Machine-learning estimates, not calculations

4H-SiC, substitutional B on the Si sublattice paired with a Fe atom at an interstitial site
functional: estimated HSE06
energy released by the reaction B_Si(-1) + Fe_i(+2) → B_Si–Fe_i(+1): 2.37 eV

β-Ga2O3, niobium at the gallium position next to an interstitial vanadium atom
functional: ML-HSE06
association energy for Nb_Ga^0 + vanadium_i^+ ⇌ (Nb_Ga–vanadium_i)^+ (energy cost of separating the pair): 0.48 eV

monoclinic HfO2, Ti_Hf-Na_i complex
functional: ML-predicted HSE06
defect-pair binding energy for Ti_Hf(0) + Na_i(+1) → Ti_Hf–Na_i(+1): 0.38 eV